A fitted model's guesses for possibly hypothetical materials (not calculations)

orthorhombic DyZr₃N₂ (space group Pmma, No. 51) by ML-DFT-r2SCAN -> bulk modulus B0 139 GPa
hexagonal AuNbN₂ (space group P6₃/mmc, No. 194) by ML-DFT-PBEsol -> bulk modulus B0 237 GPa
tetragonal Ti₂MoBe (space group P4/mmm, No. 123) by ML-DFT-r2SCAN -> bulk modulus B0 146 GPa
orthorhombic Mg₂Pd₃Au (space group Cmmm, No. 65) by ML-DFT-r2SCAN -> bulk modulus B0 129 GPa
monoclinic Eu₂ScN₂I (space group P2₁/m, No. 11) by ML-DFT-r2SCAN -> bulk modulus B0 57 GPa
monoclinic Sr₄Li₁₂Si₃S₈O₈ (space group P2₁/m, No. 11) by ML-DFT-r2SCAN -> bulk modulus B0 58 GPa
monoclinic Ag₂Ga₂Te₃S (space group C2, No. 5) by ML-DFT-r2SCAN -> bulk modulus B0 49.7 GPa
monoclinic Y₇MgAs₃Se₆S (space group C2/m, No. 12) by ML-DFT-r2SCAN -> bulk modulus B0 62 GPa
triclinic Mg₃Mn₅O₄(BO₃)₄ (space group P1, No. 1) by ML-DFT-r2SCAN -> bulk modulus B0 136 GPa
tetragonal NaB₁₂ (space group I4̄2m, No. 121) by ML-DFT-r2SCAN -> bulk modulus B0 179 GPa
trigonal GaInTeS (space group P3m1, No. 156) by ML-r²SCAN+rVV10 -> bulk modulus B0 27.3 GPa
monoclinic Zr₆Ta₁₁CuC₁₄ (space group P2₁/m, No. 11) by ML-DFT-r2SCAN -> bulk modulus B0 258 GPa
monoclinic GaB₃N₄ (space group Pm, No. 6) by ML-r²SCAN+rVV10 -> bulk modulus B0 274 GPa
monoclinic WNiIr (space group C2/c, No. 15) by ML-DFT-r2SCAN -> bulk modulus B0 320 GPa
cubic TaNb₂Si₄PdRh₃ (space group Fm3̄m, No. 225) by ML-DFT-r2SCAN -> bulk modulus B0 219 GPa
CrB6P5H20N5F4 (space group C2/c) by ML-r²SCAN+U -> bulk modulus B0 12.9 GPa